Surrogate-model predictions for materials that may not exist

When Nb2Cr5InCu6Ru4 (Immm, #71) is calculated with ML-r2SCAN meta-GGA, the resistivity times mean free path along best axis is 15.5 ×10⁻¹⁶ Ω m².

When NaMnPO4 (Pna2_1, #33) is calculated with ML-r2SCAN meta-GGA, the largest longitudinal g is 85 mV m/N.

When NiLi5 (I4/mcm, #140) is calculated with ML-r2SCAN meta-GGA, the plasmonic quality −ε1/ε2 at 633 nm is 1.09.

We ran ML-r²SCAN+rVV10 on C26H22Bi2Br6S4 (P-1, #2) and found that its estimated least direct gap slope with log volume is 0.36 eV.

We ran ML-HSE06 hybrid DFT on NiSn(BO3)2 (R-3, #148) and found that its reflectance below the gap is 0.090.

When ScGaTi (P-6m2) is calculated with ML-r2SCAN meta-GGA, the least unscreened plasma energy over polarisations is 1.89 eV.

When Y2GaSiNi2Pd2 (P-3m1, #164) is calculated with ML-r2SCAN meta-GGA, the permittivity at 633 nm (ε1) is -4.1.

When Pt2TiO6 (P4_2/mnm, #136) is calculated with ML-r²SCAN+SOC, the valence spin splitting coefficient α is 0.0000 eV Å.

When AgMn2InTe4 (I-4) is calculated with ML-r²SCAN+rVV10, the lead of parallel spins over the best other order is -50 meV per magnetic atom.

We ran ML-r2SCAN meta-GGA on YGe2Co2 (I4/mmm, #139) and found that its wavelength (dip in reflectance) is 522 nm.

When interstitial Al in BaAl2S4 (Fddd) (in the growth that favours it most) is calculated with ML-r²SCAN with HSE06 band edges (remark: further charges may be stable), the formation energy with Fermi level at valence band top (charge +1) is -0.43 eV.

We ran ML-r2SCAN meta-GGA on ScHf2Ca (Imm2, #44) and found that its daylight through a 10 nm film is 24.2 %.

When V2Ir2Pd (P4/mbm) is calculated with ML-r2SCAN meta-GGA, the width of hyperbolic range is 0.000 eV.

When MgPd4Zn2Cu (P4/mmm, #123) is calculated with ML-r2SCAN meta-GGA, the absorption of a small sphere in water (700 to 1350 nm) is 5.20 μm²/μm³.

When Ba2OS (R-3m) (at 300 K) is calculated with ML-r²SCAN+rVV10, the tunnelling percent of conductivity is 7.4.

We ran ML-r²SCAN+U+rVV10 on Rb3Mn2Br8 (R-3m, #166) and found that its estimated band gap with spin-orbit coupling is 0.01 eV.